Q: What does ML-r²SCAN give for rhombohedral ordered BaMg₀.₅Zn₀.₅SnS₄ (space group R3c)?
A: The electronic permittivity by r2SCAN is 5.19.